ML-r2SCAN+rVV10 gives BL PtSe3 (remark: this method failed a lab check) a separation energy per unit area of 0.35 J m⁻². ML-r2SCAN meta-GGA gives PbSc2O4 (P2/m, no. 10) an estimated band gap of 2.6 eV. ML-r2SCAN meta-GGA predicts that the Gd–Ti antisite pair in orthorhombic Gd2TiO5 (charge: 0) has a site-exchange energy for two neighboring atoms of 3.1 eV. ML-r2SCAN meta-GGA gives TbThNi2 (Amm2, no. 38) an enthalpy of formation of -0.4 eV atom⁻¹.